Approximate values from a learned model:

Calculations on orthorhombic KRb₂Te₄V in Pnma, orthorhombic with ML-hybrid DFT (HSE06) yield an estimated least direct gap of 1.38 eV.

Calculations on trigonal Bi₂Hg₂Zr in P3̄m1, trigonal with ML-r²SCAN+rVV10 yield a states at Fermi level of 0.376 per eV per atom.